# Surrogate-model predictions for real and hypothetical materials (not first-principles results)

Within ML-r²SCAN+rVV10, YCrC [P4/nmm] is found to have a 633 nm reflectance of 47.4 %.